These calculated values have been blurred a little, so none is exact

When a vacancy on the O sublattice next to the V_O defect in monoclinic HfO2 is calculated with approximate HSE06, the transition level above valence band (+3/+2) is 3.23 eV. When a N_O substitution in α-Al2O3 is calculated with approximate HSE06, the transition level above valence band (+3/+2) is 0.92 eV. When Mg on the Si sublattice directly beside a single C interstitial in 4H-SiC [P63mc] is calculated with approximate HSE06 (remark: Mg_Si–C_i can rearrange into a lower defect), the location of ε(0/-1) above the valence band edge is 2.12 eV. When In on Si's site next to interstitial Co in diamond cubic Si [Fd-3m] is calculated with approximate HSE06, the binding energy with the Fermi level at the conduction band's bottom is 0.55 eV. We ran approximate HSE06 on a single H interstitial immediately neighbouring Li at a site normally held by Ga in wurtzite GaN [P63mc] and found that its binding energy (positive if they attract) (Li_Ga(-2) + H_i(+1) → Li_Ga–H_i(-1)) is 2.45 eV. We ran approximate HSE06 on a nearest-neighbor pair of Ge in place of one Zr atom and substitutional Cl on the O sublattice in monoclinic ZrO2 (remark: Cl_O–Ge_Zr(+5) may not be converged; the host may rearrange around Cl_O–Ge_Zr(+5); the host may rearrange around Cl_O(+3)) and found that its association energy for Cl_O(+3) + Ge_Zr(+1) + h⁺ → Cl_O–Ge_Zr(+5) is 1.21 eV. We ran approximate HSE06 on a nearest-neighbor pair of Si at a Ga site and substitutional S on the O sublattice in β-Ga2O3 (remark: S_O–Si_Ga(+7) may not be converged; S_O–Si_Ga(+5) has rearranged away from the named sites; S_O–Si_Ga(+5) may not be converged; the host may rearrange around S_O–Si_Ga(+5); the host may rearrange around S_O–Si_Ga(+7)) and found that its (+7/+5) level measured from the valence band maximum is 0.49 eV. When substitutional P on the Si sublattice beside P on the Si site in beta-Si3N4 [P63/m] is calculated with approximate HSE06 (remark: some electrons of P_Si–P_Si(-4) may be the host's own; P_Si–P_Si(-4) may not be converged), the ε(-2/-4) measured down from the conduction band edge is 0.83 eV. When La on Zr's site next to Y on Zr's site in zircon (ZrSiO4) is calculated with approximate HSE06, the pair binding energy (La_Zr(0) + Y_Zr(0) → La_Zr–Y_Zr(0)) is 0.26 eV. We ran approximate HSE06 on the nearest-neighbour configuration of the F vacancy and an empty F lattice site in fluorite CaF2 and found that its transition level above valence band (0/-1) is 8.66 eV. When magnesium in place of one carbon atom next to silicon substituting for carbon in C [Fd-3m] is calculated with approximate HSE06, the position of the -1/-2 level above the VBM is 4.49 eV. When N on Ge's site next to a vacancy of Ge in diamond-cubic Ge [Fd-3m] is calculated with approximate HSE06, the binding energy at E_F = the conduction band's bottom is 1.13 eV.